amorphous Cu51Y49 oxide
functional: ML-r2SCAN with HSE06's shift
remark: a learned potential made the glass; this method failed a lab check
estimated optical band gap E_g from the Tauc plot: 3.78 eV

B1 Br3 P4 Se3 (P21/m)
functional: ML-DD-r2SCANH with spin-orbit coupling
estimated bandgap: 3.56 eV